film of SrCl2(111) on CaAgAs(10-10) by ML-r2SCAN+rVV10 (remark: this method failed a lab check) -> work of separation 0.65 J/m²
Pm-3m BaZrO3(100) on P4/nmm BaHfSb2(001) by ML-r2SCAN+rVV10 (remark: this method failed a lab check) -> work of separation 1.07 J/m²